| crystal | space group | method | shear modulus [GPa] |
|---|---|---|---|
| Na2Mg2Zn15 | R-3m, #166 | ML-r2SCAN meta-GGA | 38.7 |